These calculated values have been blurred a little, so none is exact.

Based on approximate r2SCAN+rVV10 with HSE06 band edges, the hole barrier from the lower sheet into the upper for a PtTe$_2$/ZnPS$_3$ heterobilayer (remark: this method failed a lab check: barrier for holes) is estimated at -2.2 eV.
With exchange and correlation described by approximate HSE06, the metastable transition level below conduction band (-3/-4) for Ga on Hf's site next to Sc on Hf's site in HfZrO4 (Pc, an ordered alloy) (remark: Ga_Hf–Sc_Hf(-4) can rearrange into a lower defect; some electrons of Ga_Hf–Sc_Hf(-4) may be the host's own; the host may rearrange around Ga_Hf–Sc_Hf(-4)) is 0.38 eV.
The approximate HSE06 prediction for the binding energy (positive if they attract) (between neutral defects) of an oxygen–oxygen defect pair (O$_{\mathrm{N}}$–O$_{\mathrm{N}}$) in wurtzite gallium mononitride (P6$_3$mc) is -0.14 eV.
The approximate r2SCAN+rVV10 with HSE06 band edges number for the electron barrier from the lower sheet into the upper of a GeS/MgPSe$_3$ heterobilayer is about 0.5 eV.
